Learned estimates of DFT results for real and hypothetical materials (not calculations).

Task: estimate the ML model of a learned potential result for amorphous Ge0.67Ti0.33Ox.
Answer: density 3.49 g/cm³